Neural-network predictions for possibly hypothetical materials (not simulated directly)

| Compound | Space group | Theory | Hole mass [m_e] |
|---|---|---|---|
| Ba2NiGeMo2O10 | P21/c, no. 14 | ML-r²SCAN+U | 9 |